A fitted model's guesses (not simulated directly):

ML-r²SCAN predicts that GdSi/ZnSe(001) has an interfacial energy γ of -0.98 J/m^2.
ML-r2SCAN+rVV10 predicts that CuPTe₄ (space group C2/c) (remark: without LO-TO splitting) has a top zone-centre optical mode of 336 cm-1.